Estimated by a model fitted to DFT

compound & space group & system & functional & result \\
\hline
BAs & F-43m & -1 state of interstitial Bi atoms, zinc-blende & ML-r2SCAN & activation energy for migration 1.65 eV \\
rhombohedral LaAlO3 & - & diffusing Fe interstitials, q = +1 & ML-r2SCAN & energy barrier for diffusion (excluding formation) 1.88 eV \\
CoSi2 & Fm-3m & helium migration by the interstitial mechanism, fluorite-type & ML-estimated r2SCAN & migration barrier 0.33 eV \\
ZrO2 & - & interstitial Ni atoms in charge state 0, tetragonal & ML-predicted r2SCAN & migration barrier 1.24 eV \\
ZnSe & F-43m & Ag migration by the vacancy mechanism, zinc-blende, on Zn's site, paired with a vacancy of Zn, charge -3 & ML-r2SCAN & diffusion barrier 1.39 eV \\
GaN & - & Cu on Ga moving with a neighbouring V_Ga with charge -4, wurtzite & estimated r2SCAN & diffusion barrier 2.16 eV \\
SiO2 & P3221 & P_i in the 0 charge state, α-quartz & ML-r2SCAN & activation energy for migration 1.12 eV \\
TiO2 & P42/mnm & +5 state of interstitial Ta atoms, rutile & surrogate r2SCAN & migration enthalpy 1.34 eV \\
CaF2 & Fm-3m & As in interstitial configuration carrying total charge -1, fluorite-type & surrogate r2SCAN & migration barrier 0.73 eV \\
zinc-blende CdTe & - & diffusing C interstitials, q = 0 & ML-estimated HSE06 & long-range migration barrier 0.85 eV \\
InGaZnO4 & P2/m & Ca migration by the interstitial mechanism, ordered crystalline, charge +2 & surrogate r2SCAN & migration energy 1.16 eV \\
In2O3 & Ia-3 & W migration by the interstitial mechanism, bixbyite, charge +4 & ML-predicted r2SCAN & activation energy for migration 1.78 eV \\
3C-SiC & - & Hf on interstitial sites in the +1 charge state & ML-HSE06 & migration enthalpy 1.75 eV \\
zinc-blende GaAs & - & Ni interstitial [+2] & ML-predicted r2SCAN & energy barrier for diffusion (excluding formation) 0.62 eV \\
Y3Al5O12 & - & N interstitial in charge state +1, garnet & estimated HSE06 & migration barrier 1.53 eV \\
C & Fd-3m & interstitially diffusing As, q = +1, diamond-cubic & ML-estimated r2SCAN & hopping barrier for long-range diffusion 4.01 eV \\
GeO2 & - & interstitially diffusing C [+2], rutile & surrogate r2SCAN & migration barrier 1.73 eV \\
Mo & - & S(Mo) diffusing via V(Mo), bcc & ML-predicted r2SCAN & migration barrier 1.43 eV \\
TiSi2 & - & Si-site Sn with an adjacent Si vacancy, C54 & ML-estimated r2SCAN & long-range migration barrier 1.13 eV \\
zinc-blende AlAs & - & substitutional Cl on the As sublattice diffusing with a As vacancy in charge state -1 & surrogate r2SCAN & long-range migration barrier 3.17 eV \\
WSe2 & P63/mmc & P_i [+3], bulk 2H & ML-estimated HSE06 & hopping barrier for long-range diffusion 1.44 eV \\
Al2O3 & C2/m & Ge in interstitial configuration with charge +2, θ-phase & ML-estimated r2SCAN & long-range migration barrier 0.84 eV \\
cuprite Cu2O & - & diffusing N interstitials in charge state +1 & ML-estimated r2SCAN & migration barrier 1.05 eV \\
rock-salt TiC & - & vacancy-mediated Fe_C (V_C partner) & ML-r2SCAN & migration enthalpy 4.58 eV \\
Sc2O3 & - & C_Sc–V_Sc pair in charge state -2, bixbyite & ML-predicted r2SCAN & diffusion barrier 2.8 eV \\
bcc Nb & - & Al_Nb + V_Nb complex & ML-estimated r2SCAN & migration enthalpy 0.98 eV \\
β-Ga2O3 & - & interstitial Al atom with charge +1 & estimated HSE06 & migration enthalpy 1.33 eV \\
silicon & - & +1 state of Cu(Si) diffusing via V(Si) & ML-predicted HSE06 & diffusion barrier 1.13 eV \\
HfZrO4 & - & Bi interstitial [+5], ordered ferroelectric & ML-r2SCAN & migration barrier 2.45 eV \\
SnO2 & - & vacancy-mediated Sb_Sn (V_Sn partner) in charge state -3, rutile & estimated r2SCAN & migration barrier 3.1 eV \\
Ge & - & 0 state of vacancy-mediated Ti_Ge (V_Ge partner), diamond-cubic & surrogate HSE06 & energy barrier for diffusion (excluding formation) 1.27 eV \\
In0.5Ga0.5As, with In and Ga in alternate (001) planes (the real alloy is mostly random) & - & Ba in interstitial configuration, q = +2 & ML-estimated HSE06 & migration barrier 1.23 eV \\